Learned estimates of DFT results for possibly hypothetical materials (not first-principles results)

Calculations on Pt2RhS6 (space group C2/m, No. 12) with ML-r2SCAN+rVV10 yield a heat of formation with spin-orbit effects included of -0.43 eV atom⁻¹.